| crystal | space group | functional | predicted energy gap [eV] |
|---|---|---|---|
| Ca$_{2}$ScBiSeO$_{8}$ | Cmcm | ML-GW (G0W0 from r²SCAN) | 3.78 |
| Fe2Ag8Br3F15 | P-62m | ML-HSE06 hybrid DFT | 0.00 |